Output of a DFT surrogate (not first-principles results)

Li3BiSb6Se12 in P-3 was studied in ML-r2SCAN+rVV10 shifted to the HSE06 gap, where its refractive index at 589 nm (E ⊥ c) equals 4.8.